Estimates, from a fitted model

ML-estimated Debye temperature [kelvins]
Eu0.01Ca0.99Co1.86As2 | 273
CoNiH12C4 | 391
YbNi2In | 244
V4CuH5Br2OF2 | 332
Na2GdSn4 | 199
Ce6ClN3O4 | 320
GdSn1.51Ge0.49 | 231
TbCeFe2AgGe3 | 298
YbB2Os3 | 318
Mg0.14Ni0.86Fe2O4 [Fd-3m] | 549
Ho1.2Gd0.8Zn2GeO7 | 403
Nd3Sb5Zr | 238
Ca2FeTeO6 | 538
InS0.02Te0.98 [I4/mcm] | 166
BaFe2Te2O | 198
CoSbSe [#61] | 370
Pr0.98Sb0.7695Bi0.0405Te1.21 | 215
Ir0.8Co0.2 | 390
Ca2MnZn2As2O2 | 275
NbCuB3 | 688
BaBi2 | 142
CaNaBi | 214
GeSiRu | 489
TiNiN2 [R-3m] | 644
GdNiN | 345
Fe0.06Ni0.94 | 463
V2Nb5 | 287
SrSi2(ScO4)2 | 582
Mg4As6O7 | 376
Cu8S6Sn | 269
Pt0.9Sb0.1 | 202
La5Re26Al2Sn4 | 242